A fitted model's guesses for materials that may not exist (not simulated directly)

[ML-r2SCAN + SOC] PbSnH₄ (P2/m): spin-splitting coefficient α for conduction electrons = 0.000 eV Å
[ML-r2SCAN + SOC] BaTi(AsO₄)₂ (C2/m): spin-splitting coefficient α for conduction electrons = 0.000 eV Å
[ML-r2SCAN + SOC] NaMg₄Sn₂AuBr₁₆ (R3): spin-splitting coefficient α for conduction electrons = 0.121 eV Å
[ML-r2SCAN + SOC] Lu2BeS4 (Fd-3m): spin-splitting coefficient α for conduction electrons = 0.000 eV Å
[ML-r2SCAN + SOC] CsRb2KBr4 (P2/m): spin-splitting coefficient α for conduction electrons = 0.000 eV Å
[ML-r2SCAN + SOC] SrGaH₄I (C2/m): spin-splitting coefficient α for conduction electrons = 0.000 eV Å
[ML-r2SCAN + SOC] K₄HAtCl₂ (P2/m): spin-splitting coefficient α for conduction electrons = 0.000 eV Å
[ML-r2SCAN + SOC] GeOS (I2₁2₁2₁): spin-splitting coefficient α for conduction electrons = 0.059 eV Å
[ML-r2SCAN + SOC] NaCs₂SbCl₆ (P2₁/c): spin-splitting coefficient α for conduction electrons = 0.000 eV Å
[ML-r2SCAN + SOC] Li₃OBr (Pm-3m): spin-splitting coefficient α for conduction electrons = 0.000 eV Å
[ML-r2SCAN + SOC] C₁₂H₂₆F₂N₂O₂ (P-1): spin-splitting coefficient α for conduction electrons = 0.000 eV Å
[ML-r2SCAN + SOC] KMgTlBr₃Cl₃ (P2): spin-splitting coefficient α for conduction electrons = 0.072 eV Å
[ML-r2SCAN + SOC] Gd₂MgO₄ (Cmce): spin-splitting coefficient α for conduction electrons = 0.000 eV Å
[ML-r2SCAN + SOC] KTlCa₂F₆ (P4/mmm): spin-splitting coefficient α for conduction electrons = 0.000 eV Å
[ML-r2SCAN + SOC] KPaBr₆ (R-3m): spin-splitting coefficient α for conduction electrons = 0.000 eV Å
[ML-r2SCAN + SOC] Sr₃NF₃ (P2₁/m): spin-splitting coefficient α for conduction electrons = 0.000 eV Å
[ML-r2SCAN + SOC] Cs2KBiF6 (P21/c): spin-splitting coefficient α for conduction electrons = 0.000 eV Å
[ML-r2SCAN + SOC] Cs₁₅ICl₂O₁₈ (R-3c): spin-splitting coefficient α for conduction electrons = 0.000 eV Å
[ML-r2SCAN + SOC] Rb₂NiS₂ (Immm): spin-splitting coefficient α for conduction electrons = 0.000 eV Å
[ML-r2SCAN + SOC] K₅ErMo₄O₁₆ (C2/c): spin-splitting coefficient α for conduction electrons = 0.000 eV Å
[ML-r2SCAN + SOC] NiH₁₂C₅N₃ (C2/c): spin-splitting coefficient α for conduction electrons = 0.000 eV Å
[ML-r2SCAN + SOC] Li₆MoN₄ (P4₂/nmc): spin-splitting coefficient α for conduction electrons = 0.000 eV Å
[ML-r2SCAN + SOC] Ba₂AsF (Fd-3m): spin-splitting coefficient α for conduction electrons = 0.000 eV Å
[ML-r2SCAN + SOC] SrLuAgO₂S (Cmcm): spin-splitting coefficient α for conduction electrons = 0.000 eV Å